Task: estimate the ML-r²SCAN result for a-SiMgOxNy (Si:Mg = 86:14, O:N = 79:21) (remark: a learned potential made the glass).
Answer: static relative permittivity 5.60

Q: What does ML-HSE give for the (100) facet of AlSb2 (Cmc21) (from the bulk band edges)?
A: The E_vac − E_VBM is 4.98 eV.

Q: What does ML-r²SCAN+rVV10 give for Mg3TeO2 (Cc) (at 300 K)?
A: The κ_L (isotopically pure) is 7.8 W/(m·K).

Q: What does ML-r²SCAN+rVV10 on a learned potential's paths give for V_Al migration in zinc-blende AlSb (ion charge: 3, path: the easiest)?
A: The migration barrier is 1.63 eV.

Task: estimate the ML-r²SCAN+rVV10 with HSE06 band edges result for CaSO4 (010) (Cmcm) on an AgAlSe2 (101) (I-42d) substrate, fit 2.
Answer: VBO (CaSO4 relative to AgAlSe2) -3.25 eV

Q: What does ML-r²SCAN give for SmGa3Sn3Mo6 (P-31m)?
A: The incompressibility is 142 GPa.

Q: What does ML-r²SCAN give for Nb3Be on amorphous HfO2 (remark: a learned potential made the glass; this method failed a lab check)?
A: The effective work function is 3.75 eV.

Task: estimate the ML-r²SCAN+rVV10 result for Sr2AuSi (R3m).
Answer: G 11.5 GPa

Q: What does ML-r²SCAN+rVV10 give for Po2GeMoS8 (C2/c) (temperature: 300)?
A: The κ_L (avg., isotopically pure, 300 K, r2SCAN-BTE) is 2.47 W/(m·K).

Q: What does ML-HSE give for LiAlSi2P4 (I-4)?
A: The estimated band-gap energy is 1.92 eV.

Task: estimate the ML-r²SCAN result for the (11-20) facet of CaTi12Cd3Sn12 (P63mc).
Answer: work function φ 4.14 eV

Q: What does ML-r²SCAN give for Rb3Na6Li6AuO8 (P-1)?
A: The electron effective mass m* is 0.82 m_e.